{"compound": "zinc blende MgS", "system": "vacancy-mediated S self-diffusion, ion charge: -2, path: the easiest", "method": "ML-HSE06 on a learned potential's paths", "activation energy for migration [eV]": 1.41}
{"compound": "K2UO4", "space_group": "#139", "system": "K_i diffusion, ion charge: 1, path: the easiest", "method": "ML-HSE06 on a learned potential's paths", "activation energy for migration [eV]": 0.30}
{"compound": "LaRh2Ni2", "space_group": "#139", "system": "vacancy-mediated La self-diffusion, path: the easiest", "method": "ML-r2SCAN on a learned potential's paths", "activation energy for migration [eV]": 2.11}
{"compound": "SrCuO2", "space_group": "#123", "system": "vacancy-mediated Sr self-diffusion, ion charge: 2, path: the easiest", "method": "ML-r2SCAN on a learned potential's paths", "activation energy for migration [eV]": 2.18}
{"compound": "RbYSiO4", "space_group": "#11", "system": "vacancy-mediated O self-diffusion, ion charge: -2, path: the easiest", "method": "ML-HSE06 on a learned potential's paths", "activation energy for migration [eV]": 0.58}
{"compound": "γ-Ni2SiO4", "system": "vacancy-mediated Ni self-diffusion, ion charge: 2, path: the easiest", "method": "ML-HSE06 on a learned potential's paths", "activation energy for migration [eV]": 1.05}
{"compound": "PtSnS", "space_group": "#146", "system": "vacancy-mediated Sn self-diffusion, ion charge: 1, path: the easiest", "method": "ML-r2SCAN on a learned potential's paths", "activation energy for migration [eV]": 1.84}
{"compound": "Mg2Cu2SnGe", "space_group": "#62", "system": "Cu_i diffusion, path: the easiest", "method": "ML-r2SCAN on a learned potential's paths", "activation energy for migration [eV]": 0.33}
{"compound": "zinc blende MgTe", "system": "Mg_i diffusion, ion charge: 2, path: the easiest", "method": "ML-HSE06 on a learned potential's paths", "activation energy for migration [eV]": 0.75}
{"compound": "Ca3Eu2GaNi3", "space_group": "#127", "system": "vacancy-mediated Ca self-diffusion, path: the easiest", "method": "ML-r2SCAN on a learned potential's paths", "activation energy for migration [eV]": 0.50}
{"compound": "Y3Si3O10F", "space_group": "#14", "system": "vacancy-mediated F self-diffusion, ion charge: -1, path: the easiest", "method": "ML-HSE06 on a learned potential's paths", "activation energy for migration [eV]": 1.18}
{"compound": "Ag3NS4", "space_group": "#121", "system": "Ag_i diffusion, path: the easiest", "method": "ML-r2SCAN on a learned potential's paths", "activation energy for migration [eV]": 0.18}
{"compound": "ScGa2N3", "space_group": "#44", "system": "vacancy-mediated Ga self-diffusion, ion charge: 2, path: the easiest", "method": "ML-r2SCAN on a learned potential's paths", "activation energy for migration [eV]": 1.72}
{"compound": "V3Mn4Ga", "space_group": "#8", "system": "vacancy-mediated Mn self-diffusion, path: the easiest", "method": "ML-r2SCAN on a learned potential's paths", "activation energy for migration [eV]": 0.97}
{"compound": "CeSbSe3", "space_group": "#10", "system": "vacancy-mediated Ce self-diffusion, ion charge: 3, path: the easiest", "method": "ML-HSE06 on a learned potential's paths", "activation energy for migration [eV]": 1.59}
{"compound": "FeTe", "space_group": "#62", "system": "vacancy-mediated Te self-diffusion, ion charge: -2, path: the easiest", "method": "ML-r2SCAN+rVV10 on a learned potential's paths", "activation energy for migration [eV]": 0.99}
{"compound": "SnGeP2", "space_group": "#160", "system": "vacancy-mediated Sn self-diffusion, ion charge: 2, path: the easiest", "method": "ML-HSE06 on a learned potential's paths", "activation energy for migration [eV]": 0.79}
{"compound": "Rb2Sc2(SeO3)3Sr2", "space_group": "#8", "system": "vacancy-mediated Rb self-diffusion, ion charge: 1, path: the easiest", "method": "ML-HSE06 on a learned potential's paths", "activation energy for migration [eV]": 0.67}
{"compound": "SrLaO4", "space_group": "#2", "system": "vacancy-mediated Sr self-diffusion, ion charge: 2, path: the easiest", "method": "ML-HSE06 on a learned potential's paths", "activation energy for migration [eV]": 1.27}
{"compound": "Ni3Sb", "space_group": "I4/mmm", "system": "Sb migration by the vacancy mechanism, path: the easiest", "method": "ML-r2SCAN+rVV10 on a learned potential's paths", "activation energy for migration [eV]": 1.54}
{"compound": "CeRu2B2", "space_group": "#70", "system": "vacancy-mediated B self-diffusion, path: the easiest", "method": "ML-r2SCAN on a learned potential's paths", "activation energy for migration [eV]": 2.77}
{"compound": "BeV2O6", "space_group": "#2", "system": "vacancy-mediated vanadium self-diffusion, ion charge: 3, path: the easiest", "method": "ML-r2SCAN on a learned potential's paths", "activation energy for migration [eV]": 1.82}
{"compound": "CuTiO3", "space_group": "#148", "system": "vacancy-mediated Cu self-diffusion, ion charge: 2, path: the easiest", "method": "ML-r2SCAN on a learned potential's paths", "activation energy for migration [eV]": 1.13}
{"compound": "Ho3ReB7", "space_group": "Cmcm", "system": "B migration by the interstitial mechanism, path: the easiest", "method": "ML-r2SCAN on a learned potential's paths", "activation energy for migration [eV]": 0.30}
{"compound": "ThVO3", "space_group": "#62", "system": "Th_i diffusion, ion charge: 2, path: the easiest", "method": "ML-HSE06 on a learned potential's paths", "activation energy for migration [eV]": 1.63}
{"compound": "GeO2", "space_group": "Pa-3", "system": "O migration by the vacancy mechanism, path: the easiest", "method": "ML-r2SCAN on a learned potential's paths", "activation energy for migration [eV]": 1.33}
{"compound": "Sb4Te3Se3", "space_group": "#8", "system": "vacancy-mediated Sb self-diffusion, ion charge: 3, path: the easiest", "method": "ML-HSE06 on a learned potential's paths", "activation energy for migration [eV]": 1.03}
{"compound": "La3NiInS7", "space_group": "#173", "system": "vacancy-mediated S self-diffusion, ion charge: -2, path: the easiest", "method": "ML-r2SCAN on a learned potential's paths", "activation energy for migration [eV]": 0.93}
{"compound": "Zn4Se3", "space_group": "#21", "system": "Se_i diffusion, path: the easiest", "method": "ML-r2SCAN+rVV10 on a learned potential's paths", "activation energy for migration [eV]": 0.53}
{"compound": "NaScTa2Si2O11", "space_group": "#115", "system": "vacancy-mediated Si self-diffusion, ion charge: 2, path: the easiest", "method": "ML-HSE06 on a learned potential's paths", "activation energy for migration [eV]": 2.64}
{"compound": "YSc3Ta4O16", "space_group": "#13", "system": "vacancy-mediated Y self-diffusion, ion charge: 3, path: the easiest", "method": "ML-r2SCAN on a learned potential's paths", "activation energy for migration [eV]": 3.10}
{"compound": "RbAsClF3", "space_group": "#2", "system": "vacancy-mediated Rb self-diffusion, ion charge: 2, path: the easiest", "method": "ML-r2SCAN on a learned potential's paths", "activation energy for migration [eV]": 0.47}